K3YV2O8 in No. 143 by ML-r²SCAN shifted to the HSE06 gap -> refractive index for 589 nm light polarised normal to the c axis 1.8
CoZrO3 in No. 148 by ML-hybrid DFT (HSE06) -> magnetization 0.00 T
TaO(PO4) in Pnma by ML-r²SCAN shifted to the HSE06 gap -> birefringence at 589 nm 0.06
Fr3(B12H12)F in No. 166 by ML-hybrid DFT (HSE06) -> estimated E_g (direct) 6.2 eV
Mg2ZnSnSi2 in No. 194 by ML-DFT (r2SCAN) -> Poisson's ratio 0.35
Mg2VF5 in C2/c by ML-r²SCAN+U -> ΔE to next CB (same spin) 1.2 eV
Ca2Ni3AlGe4 in No. 115 by ML-DFT (r2SCAN) -> absorption cross section per unit volume of a small sphere in water from 700 to 1350 nm 7.3 μm²/μm³
W2OsC3 in No. 189 by ML-DFT (r2SCAN) -> calculated density 16 g/cm^3
La2ReH2W3O16 in No. 4 by ML-r²SCAN shifted to the HSE06 gap -> estimated blueshift of the absorption onset from the bandgap 0.06 eV
Rb3AgCr2O8 in No. 164 by ML-DFT (r2SCAN) -> m_e* in the ab plane 8 m_0
Ca5Lu3F19 in No. 108 by ML-DFT (r2SCAN) -> formation energy per atom including spin-orbit coupling -3.8 eV/atom
Bi2Mo3O10(TeO3)2 in No. 15 by ML-DFT (r2SCAN) -> min(E_non-FM) − E_FM -1 meV per magnetic atom
In2Ni9Sb4Au3 in No. 147 by ML-DFT (r2SCAN) -> DOS(E_F) (with SOC) 0.50 per eV per atom
PdGe5 in P-62m by ML-DFT (r2SCAN) -> shear wave velocity 2.2 km s⁻¹
BaNi3Au2 in No. 65 by ML-DFT (r2SCAN) -> cohesive energy of the solid 4.0 eV/atom
BP(110) with an YB12 overlayer by ML-r²SCAN with HSE06 band edges (remark: this method failed a lab check) -> hole barrier height 0.7 eV